Estimates from a network trained on simulations for real and hypothetical materials:

ML-r²SCAN+rVV10 run on amorphous N72W18In10 oxide (remark: a learned potential made the glass) finished: density = 4.20 g/cm³